Estimated by a model fitted to DFT

At the ML-HSE06 level, a defect pair of H at an interstitial site and a S dopant on an O site in bixbyite indium oxide (remark: shallow levels aren't counted) shows a transition level ε(3+/+) measured from the VBM of 1.24 eV.
According to surrogate HSE06, a defect pair of a Sn dopant on a Si site and a Be dopant on a Si site in 4H-silicon carbide has a pair binding energy for (Be_Si–Sn_Si)^- from Be_Si^- + Sn_Si^0 (energy cost of separating the pair) of 0.13 eV.